At the ML-r2SCAN+rVV10 with HSE06 band edges level, the Sn(100)/Y2O3(110) (bixbyite type) interface shows a Schottky barrier height for electrons of 2.09 eV.
According to ML-r2SCAN+rVV10 with HSE06 band edges, the Ni(001)/MgWO4(010) (wolframite type) interface has a Schottky barrier height for electrons of 0.74 eV.
At the ML-r2SCAN+rVV10 with HSE06 band edges level, CuPd(110) on PbO(001) (litharge structure) shows a Schottky barrier height for electrons of 0.82 eV.
According to ML-r2SCAN+rVV10 with HSE06 band edges, the Ta(110)/YF3(010) (β-YF3 type) interface has a Schottky barrier height for electrons of 3.37 eV.
According to ML-r2SCAN+rVV10 with HSE06 band edges, the Tl(0001)/BeO(11−20) (wurtzite type) interface has a Schottky barrier height for electrons of 4.36 eV.
At the ML-r2SCAN+rVV10 with HSE06 band edges level, Al(111) on MgTiO3(0001) (ilmenite structure) shows a Schottky barrier height for electrons of 0.86 eV.
At the ML-r2SCAN+rVV10 with HSE06 band edges level, the Au(001)/BaWO4(101) (scheelite type) interface shows a Schottky barrier height for electrons of 3.65 eV.
According to ML-r2SCAN+rVV10 with HSE06 band edges, the Ir(001)/ZnF2(110) (rutile type) interface has a Schottky barrier height for electrons of 2.16 eV.
According to ML-r2SCAN+rVV10 with HSE06 band edges, Mg(0001) on CaSnO3(001) (orthorhombic perovskite structure) has a Schottky barrier height for electrons of 0.01 eV.
At the ML-r2SCAN+rVV10 with HSE06 band edges level, the Ca(111)/Ta3N5(110) (pseudobrookite type) interface shows a Schottky barrier height for electrons of 0.15 eV.
According to ML-r2SCAN+rVV10 with HSE06 band edges, the Mo(110)/LaScO3(001) (orthorhombic perovskite type) interface has a Schottky barrier height for electrons of 1.69 eV.
At the ML-r2SCAN+rVV10 with HSE06 band edges level, the Pb(111)/Y2O3(110) (bixbyite type) interface shows a Schottky barrier height for electrons of 2.36 eV.
At the ML-r2SCAN+rVV10 with HSE06 band edges level, the CuPd(110)/C(001) (diamond structure) interface shows a Schottky barrier height for electrons of 4.47 eV.
According to ML-r2SCAN+rVV10 with HSE06 band edges, the Sb(0001)/Al2O3(01−12) (corundum structure) interface has a Schottky barrier height for electrons of 4.69 eV.
According to ML-r2SCAN+rVV10 with HSE06 band edges, Co(0001) on Ta2O5(110) (B-type pentoxide structure) has a Schottky barrier height for electrons of 1.75 eV.
At the ML-r2SCAN+rVV10 with HSE06 band edges level, the Ta(110)/MgO(110) (rock salt type) interface shows a Schottky barrier height for electrons of 2.35 eV.
At the ML-r2SCAN+rVV10 with HSE06 band edges level, the Ag(111)/Ti-terminated CaTiO3(010) (orthorhombic perovskite type) interface shows a Schottky barrier height for electrons of 0.41 eV.
At the ML-r2SCAN+rVV10 with HSE06 band edges level, the Rh(111)/SnO2(100) (rutile type) interface shows a Schottky barrier height for electrons of 0.20 eV.
At the ML-r2SCAN+rVV10 with HSE06 band edges level, the Co(0001)/HfO2(101) (tetragonal zirconia structure) interface shows a Schottky barrier height for electrons of 2.47 eV.
According to ML-r2SCAN+rVV10 with HSE06 band edges, the Pt3Sn(111)/ZrSiO4(101) (zircon type) interface has a Schottky barrier height for electrons of 3.47 eV.
According to ML-r2SCAN+rVV10 with HSE06 band edges, the TiN(001)/NaTaO3(120) (orthorhombic perovskite type) interface has a Schottky barrier height for electrons of -0.27 eV.
According to ML-r2SCAN+rVV10 with HSE06 band edges, the Ir(111)/Ta2O5(110) (B-type pentoxide type) interface has a Schottky barrier height for electrons of 2.27 eV.
At the ML-r2SCAN+rVV10 with HSE06 band edges level, Nb(110) on Cu2O(111) (cuprite structure) shows a Schottky barrier height for electrons of 0.91 eV.